Surrogate-model predictions

Y4C5(010) (Pbam)/DyH2(111) (Fm-3m) stack | surrogate r2SCAN+rVV10 | work of separation 2.24 J/m²
In(101) deposited on Ni2B(112) | surrogate r2SCAN+rVV10 (remark: this method has passed no lab check, and failed one on pairs that react) | work of separation 2.63 J/m²
Pm-3n Mo3Ge(100) on Pnma PtGe(001) | surrogate r2SCAN+rVV10 | work of separation 3.32 J/m²
CsPbBr3(100) (Pm-3m)/Pb2ZrTiO6(110) (I4mm) [perovskite (100)] stack | surrogate r2SCAN+rVV10 | work of separation 1.01 J/m²
Zr(0001) deposited on HfGeO4(112) | surrogate r2SCAN+rVV10 (remark: this method failed a lab check: a work of adhesion's change between two substrates) | work of separation 3.46 J/m²
Ge2ON2(010) (Cmc21)/AlN(10-10) (P63mc) stack | surrogate r2SCAN+rVV10 | work of separation 3.87 J/m²
Co2FeGa(100) (Fm-3m)/RuO2(110) (P42/mnm) stack | surrogate r2SCAN+rVV10 | work of separation 3.71 J/m²
Na(110) deposited on CaWO4(001) | surrogate r2SCAN+rVV10 (remark: this method failed a lab check: a work of adhesion's change between two substrates) | work of separation 0.53 J/m²
I4/mmm Gd2BiO2(001) on Pna21 MgGeN2(100) | surrogate r2SCAN+rVV10 (remark: this method failed a lab check: work of separation) | work of separation 2.52 J/m²
Bi4O7(010) (P-1)/K2Se3(110) (Cmc21) stack | surrogate r2SCAN+rVV10 | work of separation 0.75 J/m²
I4/mmm CaO2(001) on P42/mnm MgSb2O6(100) | surrogate r2SCAN+rVV10 | work of separation 0.62 J/m²
ZrO2(111) (Fm-3m)/Bi2O2Se(112) (I4/mmm) stack | surrogate r2SCAN+rVV10 | work of separation 0.51 J/m²